Machine-learning estimates, not calculations

formula & functional & remark & work of separation [J m⁻²] \\
\hline
Fm-3m Ag(110) on P42/mnm GeO2(101) & surrogate r2SCAN+rVV10 & this method failed a lab check: work of separation & 1 \\
Ni$_{2}$Si(001)/A15 W(110) & surrogate r2SCAN+rVV10 & - & 5.68 \\
Y$_{2}$C$_{3}$(100)/NaYS$_{2}$(10$\bar{1}$4) & surrogate r2SCAN+rVV10 & this method failed a lab check: work of separation & 1.13 \\
Ti$_{2}$GaN(0001)/Ta$_{3}$N$_{5}$(023) & surrogate r2SCAN+rVV10 & this method failed a lab check: work of separation & 3.65 \\
Ti$_{3}$Al(0001)/ThO$_{2}$(110) & surrogate r2SCAN+rVV10 & this method failed a lab check: work of separation & 1.62 \\
TaN(10$\bar{1}$1) [P$\bar{6}$m2]/Cu$_{3}$VSe$_{4}$(110) & surrogate r2SCAN+rVV10 & this method failed a lab check: work of separation & 2.12 \\
In(101)/TaRu(101) & surrogate r2SCAN+rVV10 & - & 2.73 \\
Ti$_{3}$SiC$_{2}$(0001)/Pt$_{2}$Ge$_{3}$(100) & surrogate r2SCAN+rVV10 & - & 4.07 \\
Co$_{2}$FeAl(110)/Sr$_{2}$Ru$_{3}$O$_{10}$(10$\bar{1}$) & surrogate r2SCAN+rVV10 & - & 3.21 \\
YB$_{4}$(110)/BaPd(010) & surrogate r2SCAN+rVV10 & - & 1.91 \\
Nb$_{5}$Ge$_{3}$(110)/Rb$_{2}$TeCl$_{6}$(110) & surrogate r2SCAN+rVV10 & this method failed a lab check: work of separation & 1.44 \\
Pm-3m LaSn3(111) on Pm-3m MgPd(111) & surrogate r2SCAN+rVV10 & - & 2.29 \\